Surrogate-model predictions

Calculations on the Os(0001)/rhombohedral perovskite-type LaAlO<sub>3</sub>(10−14) interface with ML-r²SCAN+rVV10 with HSE06 band edges yield an n-SBH of 1.89 eV.
With ML-r²SCAN+rVV10 with HSE06 band edges, we obtain for Ga(010) on MgO(110) (rock salt structure) an n-SBH of 2.72 eV.
Calculations on W(110) on CaMoO4(001) (scheelite structure) with ML-r²SCAN+rVV10 with HSE06 band edges yield an n-SBH of 0.67 eV.
With ML-r²SCAN+rVV10 with HSE06 band edges, we obtain for Cd(0001) on SiO2(110) (rutile structure) an n-SBH of 2.51 eV.
Calculations on the Cu(111)/scheelite-type CaMoO<sub>4</sub>(112) interface with ML-r²SCAN+rVV10 with HSE06 band edges yield an n-SBH of 0.74 eV.
Calculations on the Zn(0001)/rock salt-type SrO(110) interface with ML-r²SCAN+rVV10 with HSE06 band edges yield an n-SBH of 1.46 eV.
With ML-r²SCAN+rVV10 with HSE06 band edges, we obtain for the Cu<sub>3</sub>Au(111)/cubic perovskite-type KMgF<sub>3</sub>(110) interface an n-SBH of 3.67 eV.
Calculations on the K(110)/calcite-type MgCO<sub>3</sub>(10−14) interface with ML-r²SCAN+rVV10 with HSE06 band edges yield an n-SBH of 1.08 eV.
With ML-r²SCAN+rVV10 with HSE06 band edges, we obtain for Na(110) on AlF3(01−12) (rhombohedral trifluoride structure) an n-SBH of 1.70 eV.
Calculations on the Al(001)/cubic perovskite-type KMgF<sub>3</sub>(110) interface with ML-r²SCAN+rVV10 with HSE06 band edges yield an n-SBH of 2.60 eV.
With ML-r²SCAN+rVV10 with HSE06 band edges, we obtain for Sr(111) on SiO2(101) (α-cristobalite structure) an n-SBH of 1.86 eV.
Calculations on the Ce(001)/X1 oxyorthosilicate-type La<sub>2</sub>SiO<sub>5</sub>(100) interface with ML-r²SCAN+rVV10 with HSE06 band edges yield an n-SBH of 1.44 eV.
With ML-r²SCAN+rVV10 with HSE06 band edges, we obtain for the Sr(111)/TiO2-terminated cubic perovskite-type SrTiO<sub>3</sub>(001) interface an n-SBH of -0.12 eV.
With ML-r²SCAN+rVV10 with HSE06 band edges, we obtain for TiAl(101) on BaO-ended BaSnO3(001) (cubic perovskite structure) an n-SBH of -0.71 eV.
Calculations on the Pd(001)/fluorite-type CdF<sub>2</sub>(110) interface with ML-r²SCAN+rVV10 with HSE06 band edges yield an n-SBH of 1.24 eV.
Calculations on Ru(0001) on CuAlO2(01−12) (delafossite structure) with ML-r²SCAN+rVV10 with HSE06 band edges yield an n-SBH of 1.85 eV.
Calculations on the Co(0001)/Hf-terminated orthorhombic perovskite-type SrHfO<sub>3</sub>(101) interface with ML-r²SCAN+rVV10 with HSE06 band edges yield an n-SBH of 2.73 eV.
Calculations on the W(110)/A-type sesquioxide-type La<sub>2</sub>O<sub>3</sub>(0001) interface with ML-r²SCAN+rVV10 with HSE06 band edges yield an n-SBH of 1.45 eV.
Calculations on the Pt<sub>3</sub>Sn(111)/orthorhombic perovskite-type NaTaO<sub>3</sub>(010) interface with ML-r²SCAN+rVV10 with HSE06 band edges yield an n-SBH of 0.94 eV.
Calculations on the Tl(0001)/rock salt-type NaCl(001) interface with ML-r²SCAN+rVV10 with HSE06 band edges yield an n-SBH of 2.48 eV.
Calculations on the CuZn(110)/litharge-type SnO(001) interface with ML-r²SCAN+rVV10 with HSE06 band edges yield an n-SBH of -0.26 eV.
Calculations on the Mg(0001)/TiO<sub>2</sub>(001) (anatase type) interface with ML-r²SCAN+rVV10 with HSE06 band edges yield an n-SBH of -0.06 eV.
Calculations on the Sn(100)/ZrO<sub>2</sub>(001) (tetragonal zirconia type) interface with ML-r²SCAN+rVV10 with HSE06 band edges yield an n-SBH of 1.07 eV.
Calculations on the Ti(0001)/lithium niobate-type LiNbO<sub>3</sub>(11−20) interface with ML-r²SCAN+rVV10 with HSE06 band edges yield an n-SBH of 0.69 eV.
With ML-r²SCAN+rVV10 with HSE06 band edges, we obtain for Na(110) on Ta2O5(100) (B-type pentoxide structure) an n-SBH of 0.26 eV.
With ML-r²SCAN+rVV10 with HSE06 band edges, we obtain for Rh(001) on Ga2O3(01−12) (corundum structure) an n-SBH of 1.62 eV.
Calculations on the Fe(110)/SiC(11−20) (4H type) interface with ML-r²SCAN+rVV10 with HSE06 band edges yield an n-SBH of 1.38 eV.
Calculations on the Sn(100)/rhombohedral perovskite-type LaAlO<sub>3</sub>(10−10) interface with ML-r²SCAN+rVV10 with HSE06 band edges yield an n-SBH of 1.58 eV.
With ML-r²SCAN+rVV10 with HSE06 band edges, we obtain for Rh(111) on CaF2(111) (fluorite structure) an n-SBH of 4.21 eV.
Calculations on Rh(111) on CaTiO3(100) (orthorhombic perovskite structure) with ML-r²SCAN+rVV10 with HSE06 band edges yield an n-SBH of 0.44 eV.
Calculations on the NiAl(110)/scheelite-type PbWO<sub>4</sub>(001) interface with ML-r²SCAN+rVV10 with HSE06 band edges yield an n-SBH of 1.25 eV.
Calculations on the Nb(110)/scheelite-type BaWO<sub>4</sub>(101) interface with ML-r²SCAN+rVV10 with HSE06 band edges yield an n-SBH of 1.28 eV.